Rough figures, taken from calculations and perturbed at random

According to approximate DFT-HSE06, Sc incorporated on the Hf sublattice next to Y incorporated on the Zr sublattice (Sc<sub>Hf</sub>–Y<sub>Zr</sub>) in HfZrO<sub>4</sub> (Pc, No. 7) (an ordered alloy) (remark: the host may rearrange around Sc_Hf–Y_Zr(+1)) has a donor level (0/1+) above E<sub>v</sub> of 0.73 eV. According to approximate DFT-HSE06, Sn incorporated on the Hf sublattice next to Y incorporated on the Hf sublattice (Sn<sub>Hf</sub>–Y<sub>Hf</sub>) in baddeleyite-type HfO<sub>2</sub> has a transition level (3-/1-) above E<sub>v</sub> of 4.09 eV.